Properties predicted by machine learning for real and hypothetical materials (not first-principles results)

[an ML model of a dielectric-dependent hybrid + SOC] PbZrxTi1−xO3 (x = 0.25)–AgNbO3 heterointerface, coherently strained to (001)-oriented SrHf0.25Ti0.75O3 (remark: this method failed a lab check): conduction band offset of AgNbO3 with respect to PbZr0.25Ti0.75O3 = -0.4 eV
[ML-r²SCAN+rVV10] Zr3Tl [Pm-3m, no. 221]: formation energy from the elements = -0.2 eV/atom
[ML-r²SCAN] crystalline CrNbN2 electrode on HfO2 (remark: a learned potential made the glass; this method failed a lab check): effective gate work function φm,eff = 3.8 eV
[ML-r²SCAN] TaAl3V5Si3S2 [P-4m2, no. 115]: bulk modulus B = 157 GPa
[ML-HSE] Fe2Co2AgTe2H2F7 [P2_1, no. 4], (001) surface, from the bulk band edges: VBM depth below vacuum = 6.0 eV
[ML-r²SCAN] Na10SrFe10SbO22 [C2, no. 5]: predicted bandgap = 0.2 eV
[ML-r²SCAN+rVV10] Pnma Ni3B(010) on F-43m ZnS(110) (remark: this method failed a lab check): work of separation = 2.3 J m-2
[ML-r²SCAN+rVV10] Cs2K2H4SeS [P1], (110) surface: VBM depth below vacuum = 3.8 eV
[ML-r²SCAN with HSE06 band edges] ordered Hf0.5Ti0.5O2 [P2/c, no. 13], hafnium vacancy (remark: further charges may be stable): acceptor ionization energy (0/1−) = 1.4 eV
[ML-r²SCAN+rVV10 with HSE06 band edges] Pnnm PtGe2(010) on Fm-3m CeO2(111) (remark: this method failed a lab check): n-SBH = 0.7 eV
[ML-r²SCAN+rVV10] cubic YZn(111) deposited on cubic LiF(100) (remark: this method failed a lab check): work of separation = 0.5 J m-2
[ML-HSE06 + SOC] In0.5Al0.125Ga0.375As–InxAl1−xAs (x = 0.6875) heterointerface, coherently strained to (001)-oriented GaAs (remark: this method failed a lab check): conduction band offset of In0.6875Al0.3125As with respect to In0.5Al0.125Ga0.375As = 0.1 eV
[ML-HSE06 + SOC] Al0.5625Ga0.4375Sb/AlAs0.6875Sb0.3125 on In0.125Ga0.875Sb(001) (remark: this method failed a lab check): conduction band offset of AlAs0.6875Sb0.3125 with respect to Al0.5625Ga0.4375Sb = -0.4 eV
[ML-r²SCAN+U and HSE06] Mg2SiVO6 [P1, no. 1]: static relative permittivity = 14
[ML-r²SCAN+rVV10] AgZn2NdS4 [I-42m, no. 121], (101) surface: surface energy σ = 0.7 J m-2
[ML-PBE0] CdSi2O5 [Pbam, no. 55]: electronic dielectric constant = 3.4
[ML-r²SCAN] a-Ge–Ta–Mg–O (19.2 at.% Ge, 8.2 at.% Ta, 6.8 at.% Mg and 65.8 at.% O) (remark: a learned potential made the glass): energy of formation = -2.5 eV/atom
[ML-HSE] LiAlI4 [P2/c, no. 13], (010) surface, from the bulk band edges: VBM depth below vacuum = 7.0 eV
[ML-r²SCAN with HSE06 band edges] CaCuInSe3 [Cc, no. 9], copper vacancy, at the chemical potential limit most favorable to the defect (remark: further charges may be stable): midgap formation energy = 0.3 eV
[ML-r²SCAN+rVV10] bilayer TiTeSe (remark: this method failed a lab check): work of separation = 0.33 J m-2
[ML-r²SCAN with HSE06's shift] a-Hf–Al–O–N (26.1 at.% Hf, 12.8 at.% Al, 40.3 at.% O and 20.8 at.% N) (remark: a learned potential made the glass; this method failed a lab check): predicted Tauc-plot optical bandgap = 3.8 eV
[ML-r²SCAN+rVV10] Fm-3m Li2O(111) on P-4m2 InGaP2(100) [zincblende (110)], fit 3 (remark: this method failed a lab check): work of separation = 0.4 J m-2
[ML-HSE06 + SOC] GaN–CdxZn1−xO (x = 0.0625) heterointerface, coherently strained to (10−10)-oriented ZnO (remark: this method failed a lab check): valence band offset of GaN with respect to Cd0.0625Zn0.9375O = 0.0 eV
[ML-r²SCAN] Ca2CuPtTe6 [P2_1/c, no. 14]: bulk modulus B = 45 GPa